Sr2CdSi2O7 [P-421m] by ML-r2SCAN meta-GGA => low-frequency dielectric constant 9
Al1 Mg1 O11 P1 S2 [I-4] by ML-r2SCAN meta-GGA => low-frequency dielectric constant 5.1
O5 Si12 Y4 [P-3m1] by ML-r2SCAN meta-GGA => low-frequency dielectric constant 16
Li3CoFe2O6 [C2/m] by ML-r2SCAN meta-GGA => low-frequency dielectric constant 18
Cs8 Li12 S40 Sb5 Y15 [Pm] by ML-r2SCAN meta-GGA => low-frequency dielectric constant 16
Ca3 Fe2 O5 [Immm] by ML-r2SCAN, with HSE06's ε∞ => low-frequency dielectric constant 16
Cu(BF4)2 [Fdd2] by ML-r2SCAN meta-GGA => low-frequency dielectric constant 4.0
O8 P2 Tl1 V1 [C2] by ML-r2SCAN+U and HSE06 => low-frequency dielectric constant 15
Au1 Ge1 Rh1 S4 [Imma] by ML-r2SCAN meta-GGA => low-frequency dielectric constant 17
Ac2 O18 Pb3 Ti6 [C2/m] by ML-r2SCAN+U+rVV10 => low-frequency dielectric constant 86
Al2 Se5 [C2/m] by ML-r2SCAN and r2SCAN+rVV10 => low-frequency dielectric constant 20
Ag1 Al1 S1 Te1 [I2<sub>1</sub>2<sub>1</sub>2<sub>1</sub>] by ML-r2SCAN and r2SCAN+rVV10 => low-frequency dielectric constant 9
lithium bromide [P-1] by ML-r2SCAN meta-GGA => low-frequency dielectric constant 8
In3 S6 Y1 [R3] by ML-r2SCAN and r2SCAN+rVV10 => low-frequency dielectric constant 18
Ge5 Se4 Te1 [P3m1] by ML-r2SCAN and r2SCAN+rVV10 => low-frequency dielectric constant 74
Ba2 Ir1 O6 Sr1 [C2/m] by ML-r2SCAN, with HSE06's ε∞ => low-frequency dielectric constant 20
Mn1 Sc2 Se4 [C2/m] by ML-r2SCAN meta-GGA => low-frequency dielectric constant 21
Ho3InS6 [Pnnm] by ML-r2SCAN and r2SCAN+rVV10 => low-frequency dielectric constant 20
sodium tetrafluoroberyllate [Pnma] by ML-r2SCAN meta-GGA => low-frequency dielectric constant 4.5
Al7 B1 Nb7 O32 Ta1 [C2/m] by ML-HSE06 hybrid DFT => low-frequency dielectric constant 17
Fe2 O6 Sr3 [I4/mmm] by ML-PBEsol+U => low-frequency dielectric constant 20
Ba2 Ga1 Ho1 Te5 [P-1] by ML-r2SCAN and r2SCAN+rVV10 => low-frequency dielectric constant 14
K4 Mg1 O10 [Amm2] by ML-r2SCAN+U, with HSE06's ε∞ => low-frequency dielectric constant 5.9
Ca1 Se5 Si2 [C2/c] by ML-r2SCAN meta-GGA => low-frequency dielectric constant 9